Calculated results with some random noise added

An aluminum–nitrogen defect pair (Al_Ge–N_O) in alpha-quartz GeO2 was studied in approximate HSE06, where its complex binding energy (energy released on pairing) for neutral defects equals 1.45 eV.